Every entry in this file is a machine-learned estimate of what the listed functional would return, not a calculated or measured result. Some random noise has been added.

For one Zn atom in an interstitial position at the buried interface of Pd-covered SiGe(110) (remark: an idealized interface), estimated r2SCAN meta-GGA gives the segregation energy per atom (most stable interface position minus a position inside the semiconductor) as about -2.1 eV.
The entry for interstitial Cu neighboring interstitial C (Cuᵢ–Cᵢ) in 2H-WSe₂ records the estimated HSE06 hybrid DFT binding energy (positive if they attract) (between neutral defects) as about 1.0 eV.
Within estimated HSE06 hybrid DFT, the binding energy (positive if they attract) (between neutral defects) for As on Zn's site next to Bi on S's site in zinc-blende ZnS (F-43m) comes to 3.73 eV.
If estimated HSE06 hybrid DFT is used for the complex formed by an interstitial Cl atom and an interstitial B atom in θ-alumina (No. 12), the resulting binding energy (positive if they attract) (between neutral defects) is about 6.2 eV.
The estimated r2SCAN meta-GGA dopant segregation energy (best interface site relative to the semiconductor interior, negative if the interface is preferred) for Al at a site normally held by Si in the interfacial region of PdTe2/SiGe(110) (remark: an idealized interface) is -0.9 eV.
